Approximate values from a learned model for possibly hypothetical materials (not first-principles results)

| Compound | Space group | System | Method | Remark | Result |
|---|---|---|---|---|---|
| amorphous SiO2/HfO2 with an oxide layer of 50% Ag and 50% Sr, at 10.9×10¹⁴ cations/cm² | - | - | ML-r2SCAN meta-GGA | a learned potential made the glass; this method failed a lab check; the HfO2 is largely crystalline | threshold voltage shift ΔV<sub>th</sub> -1.169 V |
| Ca<sub>5</sub>NbN<sub>5</sub> | Pbcm, #57 | migration of the Ca vacancy, ion charge: 2, path: the easiest | ML-r2SCAN on a learned potential's paths | - | migration energy ΔE<sub>m</sub> 1.03 eV |
| HfCr<sub>3</sub>AgAu<sub>2</sub>S<sub>8</sub> | Pmn2<sub>1</sub>, #31 | temperature: 300 | ML-r2SCAN meta-GGA | - | directionally averaged lattice thermal conductivity κ<sub>l</sub> at 300 K for a monoisotopic composition (Peierls–Boltzmann equation, r2SCAN) 1.56 W/(m·K) |
| LiSc2CuSe4 | P21/c | (001) surface | ML-r2SCAN meta-GGA | - | surface energy γ 0.44 J/m² |
| CoGa<sub>4</sub> | Cmcm, #63 | - | ML-r2SCAN meta-GGA | - | plasma frequency 4.27 eV |
| amorphous Sb15As7Si8Te70 | - | - | ML-r2SCAN+D3 | a learned potential made the glass | predicted band gap excluding tail states 0.98 eV |
| a-Se<sub>0.33</sub>Te<sub>0.27</sub>Sb<sub>0.25</sub>Ge<sub>0.15</sub> | - | - | ML-r2SCAN meta-GGA | a learned potential made the glass | zero-frequency dielectric constant 26.1 |
| Ag (111)–4H-structured SiC (11−20) interface | - | - | ML-r2SCAN+rVV10 with HSE06 band edges | - | φ<sub>Bn</sub> 1.53 eV |